Machine-learning estimates for possibly hypothetical materials:

We ran ML-r2SCAN on B₅Ir₂Os₄ [P4mm, no. 99] and found that its ΔHf is -0.15 eV/atom.

When the (101̄0) surface of AgPt₂Sn [P6̄m2, no. 187] is calculated with ML-r2SCAN, the surface formation energy is 1.12 J/m2.

We ran ML-r2SCAN+rVV10 on V2Li2ThTe5 [C2/m] and found that its isotopically pure average lattice thermal conductivity at room temperature (r2SCAN, BTE) is 2.16 W/m-K.

We ran ML-PBEsol on the (111) surface of Ga₂O₃Sn [C2/m, no. 12] and found that its WF is 4.15 eV.

When CaPbSe₃Sn [P3m1, no. 156] is calculated with ML-r2SCAN+rVV10, the bulk modulus B0 is 52 GPa.

When ZrB₂(101̄1) with a RbTmS₂(0001) overlayer is calculated with ML-r2SCAN+rVV10 (remark: this method failed a lab check), the W_sep is 0.34 J/m2.

We ran ML-r2SCAN+rVV10 with HSE06 band edges on a Pt_S center in NaPPtS₄ [I4/mcm, no. 140] (remark: further charges may be stable) and found that its (0/-) CTL above the VBM is 1.81 eV.

We ran ML-r2SCAN+rVV10 on amorphous TiSiYOx (Ti:Si:Y = 47:37:16) (remark: a learned potential made the glass) and found that its Young's modulus E is 94 GPa.

When Ba₂P₄Sb₄Zn₅ [Pnma, no. 62] is calculated with ML-r2SCAN, the hole eff. mass is 0.38 m₀.

We ran ML-r2SCAN+rVV10 with HSE06 band edges on P63/mmc PdTe(10-10) on Pm-3m BaZrO3(100), fit 2 (remark: this method failed a lab check) and found that its electron injection barrier is 2.60 eV.

When Ga in an hcp Co matrix (T = 500 K) is calculated with ML-r2SCAN, the free energy of solute segregation to grain boundaries is -0.17 eV.

When a S_P center in BeLiP [P4/nmm, no. 129] is calculated with ML-HSE06 (remark: further charges may be stable), the (+/0) CTL above the VBM is 1.79 eV.

When amorphous NbTiOx (Nb:Ti = 64:36) is calculated with ML-r2SCAN with HSE06's shift (remark: a learned potential made the glass; this method failed a lab check), the estimated Eg (Tauc) is 4.10 eV.

When AlAsNaTe₇W₅ [C2/m, no. 12] is calculated with ML-r2SCAN, the G is 23.0 GPa.

We ran ML-r2SCAN on the (001) surface of P₂Pd₁₆TaZr₃ [P4mm, no. 99] and found that its r2SCAN-calculated adsorption energy E_ads for NH₃ is -0.95 eV.

We ran ML-r2SCAN and HSE06 on B₁₅Gd₂K₇O₃₀Sr [R32, no. 155] and found that its high-frequency dielectric constant is 2.32.

We ran ML-r2SCAN on Ba₂GaPt₂ [C2/c, no. 15] and found that its ρ(300 K) is 81 μΩ-cm.

When IrPd₇Pt₄ [P3̄m1, no. 164] is calculated with ML-r2SCAN, the ρ(300 K) is 16.0 μΩ-cm.

When F₆FeKNaRb [F4̄3m, no. 216] is calculated with ML-r2SCAN, the ΔHf is -2.95 eV/atom.

When the (110) surface of strontium fluoride [Fm3̄m, no. 225] (from the bulk band edges) is calculated with ML-r2SCAN+rVV10, the VBM depth below vacuum is 7.60 eV.

When the Sc_W–W_Sc double antisite in N₃ScW [P2₁/m, no. 11] (charge: 0) is calculated with ML-r2SCAN, the energy cost of swapping two nearby atoms is 2.50 eV.

When HfO₃Ra [Pm3̄m, no. 221] is calculated with ML-r2SCAN, the static dielectric constant κ is 36.0.

When MoO₆RbSb [Ima2, no. 46] is calculated with ML-r2SCAN+U, the hole eff. mass is 3.3 m₀.

When the CuTe/Si(100) metal-semiconductor junction, with Ga segregation is calculated with ML-r2SCAN with HSE06 band edges (remark: this method failed a lab check), the electron injection barrier is 0.41 eV.

We ran ML-r2SCAN on the (021) surface of barium [Amm2, no. 38] and found that its WF is 2.35 eV.

We ran ML-r2SCAN on As₄Ca₂IrRh₃ [P4̄m2, no. 115] and found that its estimated energy band gap is 0.00 eV.

We ran ML-r2SCAN+rVV10 on Mg₄Nb₂O₉(0001) with a BaS(100) overlayer (remark: this method failed a lab check) and found that its W_sep is 0.95 J/m2.

We ran ML-HSE06+D3 on CeCs₂Na₂S₄ [C2/m, no. 12] and found that its ΔHf is -1.60 eV/atom.

When the (0001) surface of GeRhS₄Tl [R3̄, no. 148] (from the bulk band edges) is calculated with ML-r2SCAN, the VBM depth below vacuum is 5.04 eV.

When La on Sr's site in Sr2In2O5 [C2/m] is calculated with ML-DD-RSH-CAM (remark: further charges may be stable), the (+/0) CTL above the VBM is 4.29 eV.

We ran ML-r2SCAN+rVV10 on Ba2N2I [C2/c] (remark: without LO-TO splitting) and found that its top zone-centre optical mode is 1284 cm⁻¹.

When the (001) surface of IrY [Pmma, no. 51] is calculated with ML-r2SCAN, the WF is 3.47 eV.